However they are worded, all statements below give machine-learned estimates of the named method's results, not calculations or measurements. Some random noise has been added.

The ML-predicted r2SCAN prediction for the best-site segregation energy (interface minus semiconductor interior) of P on the Si sublattice at the plane of contact between NbIr and Si(110) (remark: an idealized interface) is -0.79 eV.
The ML-predicted r2SCAN data give the segregation energy (minimum dopant energy over interface sites minus its energy within the semiconductor) for Sn at a site normally held by Ge at the junction of In and Ge(111) (remark: an idealized interface) as 0.05 eV.
Within ML-predicted r2SCAN, the minimum segregation energy (interface minus semiconductor interior, at the most favourable site) for C substituting for Si at the plane of contact between ScPd2Ga and Si(001) (remark: an idealized interface) comes to about -0.9 eV.
Modelling Al occupying one Si site and substitutional Y on the Si site in adjacent positions in the SiGe, ordered as zinc blende (the real alloy is random) lattice with ML-predicted HSE06, one finds that the binding energy (separated minus paired, all defects neutral) is about 0.6 eV.
